Machine-learned estimates follow: all values approximate what the named method would give, and none is a calculation or measurement. Some random noise has been added.

Question: For CuAu(101) in contact with Ru-ended RuSi(111) across an interface containing 3.9e14 atoms/cm² of silicon (remark: this method has passed no lab check, and failed one on pairs that react), what is the relaxed film-substrate work of separation in surrogate r2SCAN+rVV10? Answer: about 2.7 J/m^2.
If surrogate r²SCAN is used for TiAl(101) in contact with Al-ended Ti₂AlN(0001) across an interface containing zirconium at an areal density of 12.1 nm^-2 (remark: not checked against measurements), the resulting relaxed interfacial work of separation is about 3.2 J/m^2.
Property: relaxed film-substrate work of separation; system: the Li(110)/B-ended TiB₂(0001) junction incorporating aluminum impurities at 7.6e14 cm⁻² (remark: this method has passed no lab check, and failed one on pairs that react); surrogate r2SCAN+rVV10 value: 2.9 J/m^2.
For Ni₂Si(210) covered first with 9.7 atoms/nm² of boron and then with Sn(100) (remark: this method has passed no lab check, and failed one on pairs that react), we find the surrogate r2SCAN+rVV10 separation energy per unit area (after relaxation, impurity kept on the side that minimizes the energy) to be about 1.6 J/m^2.
The surrogate r²SCAN functional places the relaxed work of separation (impurity left on the energetically preferred surface) for the Co(0001)/MgGa₂O₄(001) interface after the addition of nitrogen at 1/2 monolayer coverage (remark: not checked against measurements) at about 0.0 J/m^2.
In this work, the relaxed interfacial work of separation for a layer of CuAu(101) on a substrate of Ni₂Si(210) with phosphorus at a coverage of 0.56 ML sandwiched between them (remark: this method has passed no lab check, and failed one on pairs that react) at the surrogate r2SCAN+rVV10 level is about 1.5 J/m^2.
